Estimates for ideal, clean interfaces

formula	method	work of separation [J/m²]
Fm-3m NaF(100)/F-43m NdPdBi(100)	ML-r2SCAN+rVV10	0.46
F-43m AlSb(100)/F-43m LiAlSi(110)	ML-r2SCAN+rVV10	0.98